Provenance: each value below was estimated by a machine-learned model emulating the named method, and none was calculated or measured. Some random noise has been added.

Surrogate HSE06 hybrid DFT complex binding energy for neutral defects (positive = bound) for a copper–oxygen defect pair (Cu_{i}–O_{i}) in zinc-blende AlAs: 1.00 eV.
The short answer is that the surrogate HSE06 hybrid DFT defect-defect binding energy for the Ni adatom paired with the W_Mo substitutional defect at nearest-neighbour distance in 1L MoS2 (remark: all defects neutral) is 1.16 eV.
Here the pairing energy (neutral pair from neutral constituents, positive = bound) for a selenium substitutional on oxygen neighboring a barium substitutional on zinc in indium gallium zinc oxide (InGaZnO<sub>4</sub>) (No. 10, alloy with ordered site occupancy) is given by surrogate HSE06 hybrid DFT as -0.2 eV.
The surrogate HSE06 hybrid DFT prediction for the binding energy (neutral defects, energy released on pairing) of fluorine replacing oxygen next to bismuth replacing scandium in C-type scandium oxide is 0.9 eV.
The short answer is that the surrogate HSE06 hybrid DFT binding energy (positive if they attract) (between neutral defects) for the Fe–Sr complex (Fe_Sn–Sr_Sn) in tetragonal OSn is 0.31 eV.
In this work, the binding energy (positive if they attract) (between neutral defects) for Bi_{S}-Scᵢ in 2H-MoS₂ at the surrogate HSE06 hybrid DFT level is 1.2 eV.
The short answer is that the surrogate HSE06 hybrid DFT pair binding energy (neutral defects, > 0 is attractive) for the Zn–Be complex (Znᵢ–Be_Hf) in HfSiO₄ (I4₁/amd, no. 141) is 8.7 eV.
